# Neural-network predictions for real and hypothetical materials

* Co5H7N11O6 (space group P-1): ML-r2SCAN+rVV10 hole mass 10.5 m₀
* Na2TiO2S (space group C2/c): ML-r2SCAN hole mass 1.72 m₀
* CsLiCr2Se4 (space group Cmcm): ML-r2SCAN+rVV10 hole mass 1.64 m₀
* Y3TaO7 (space group I41/acd): ML-r2SCAN hole mass 1.87 m₀
* CaMg(AsO4)(OH) (space group #19): ML-r2SCAN hole mass 5.9 m₀
* NiSe (space group #84): ML-HSE06 with spin–orbit coupling hole mass 1.14 m₀
* Rb4YSbF12 (space group P4/mmm): ML-r2SCAN+rVV10 hole mass 5.9 m₀
* Tl2Mn3F8 (space group #65): ML-r2SCAN+U hole mass 10.6 m₀
* USbS4 (space group #12): ML-r2SCAN+rVV10 hole mass 1.05 m₀
* NbAgTeO6 (space group #2): ML-r2SCAN hole mass 4.6 m₀
* As6H8C6N2Cl3F3 (space group P21): ML-r2SCAN+rVV10 hole mass 2.85 m₀
* Tl4InSbCl12 (space group #123): ML-r2SCAN+rVV10 hole mass 1.49 m₀